These calculated values have been blurred a little, so none is exact

diamond (C), substitutional P on the C site and a single Mg atom replacing C side by side by approximate HSE06 → ε(0/-1) above the valence band maximum 3.82 eV
monoclinic HfO2, C on O's site next to interstitial H by approximate HSE06 (remark: C_O–H_i(+5) may not be converged) → ε(+5/+3) above the valence band maximum 2.35 eV